Q: What does ML-DFT (r2SCAN) give for monoclinic Cu2 La4 Sn1 (Cc)?
A: The E_f is -0.4 eV/atom.

Q: What does ML-r2SCAN+rVV10 with HSE06 band edges give for Te on Bi's site in BiF5 (I4/m) (remark: further charges may be stable)?
A: The ε(1+/0) − Ev is 2.8 eV.

Task: estimate the ML-DFT (r2SCAN) result for tetragonal Lu2 P1 Si1 Ti2 (I4/mmm).
Answer: shear modulus 70 GPa

Q: What does ML-r2SCAN+U give for orthorhombic Ba2 Bi2 O5 (Pbam)?
A: The hole effective mass mp* is 1.0 m_e.

Task: estimate the ML-r2SCAN with HSE06 band edges result for interstitial Te in Mg2Zn3TeS4 (P21) (remark: further charges may be stable).
Answer: ε(1+/0) − Ev 0.8 eV

Q: What does ML-r2SCAN+rVV10 give for a-Ga–W–Si–Zn–O (15.5 at.% Ga, 8.6 at.% W, 6.2 at.% Si, 4.1 at.% Zn and 65.6 at.% O) (remark: a learned potential made the glass)?
A: The energy of formation ΔEf is -2.2 eV/atom.

Task: estimate the ML-r2SCAN+rVV10 with HSE06 band edges result for monolayer SnS2 on Pt(110) (remark: this method failed a lab check).
Answer: electron injection barrier 0.3 eV

Task: estimate the ML model of a learned potential result for amorphous As44Ge7Te39Se10.
Answer: mass density ρm 5.0 g/cm3

Task: estimate the ML model of a learned potential result for a-La–Sc–Si–Mg–O (13 at.% La, 12.2 at.% Sc, 11.1 at.% Si, 1.9 at.% Mg and 61.8 at.% O).
Answer: mass density ρm 4.5 g/cm3

Task: estimate the ML-r2SCAN+rVV10 result for a-GeAsSe (atomic ratio Ge:As:Se = 19:6:75) (remark: a learned potential made the glass).
Answer: Young's modulus 13 GPa

Q: What does ML-HSE06+D3 give for triclinic Si1 Te3 Y1 (P1̄)?
A: The E_f is -0.9 eV/atom.

Q: What does ML-r2SCAN+U give for the tetragonal Nb1 O4 Pd1(112) surface (I4₁md)?
A: The E_vac − E_VBM is 6.8 eV.